Compound & Space group & Method & Result \\
\hline
NH4B11Se16(SeH)2 & C2/c & ML-r2SCAN+rVV10 shifted to the HSE06 gap & estimated onset above band gap 0.323 eV \\
Fe₃Al (100)/W₂B (211) interface & - & ML-r2SCAN+rVV10 & shortest distance across 2.06 Å \\
Mn₄CuGaC₂ & P6̄m2, hexagonal & ML-r²SCAN & states at the Fermi level 0.250 per eV per atom \\
BaCa₂WN₄ & Pmn2₁, orthorhombic & ML-r²SCAN & mean sound speed 2.46 km/s \\
film of ScCl₃ (0001) on CaO (100) & - & ML-r2SCAN+rVV10 with HSE06 band edges & conduction offset (film less substrate) -3.68 eV \\
Sc2MgCo5B2 & P4/mbm & ML-r²SCAN & reflectance (dip in reflectance) 44.7 % \\
PtCoO₂ (011̄2)/AgScSe₂ (101̄0) interface & - & ML-r2SCAN+rVV10 & shortest distance across 2.06 Å \\
V₃GaSi & Cmmm, orthorhombic & ML-r²SCAN & elastic constant (C11) 292 GPa \\